formula; space group; case; theory; remark; result
interface between amorphous La0.6Hf0.4O1.46N0.16 and 1L MoTe2; -; -; ML-r2SCAN with hybrid band edges; "a learned potential made the glass; this method failed a lab check"; conduction-band offset ΔEc (barrier for electrons) 2.80 eV
Sr3HfO5; Pc; T/K = 300; ML-r²SCAN; -; lattice thermal conductivity κ_pure of isotopically pure material 2.22 W/m·K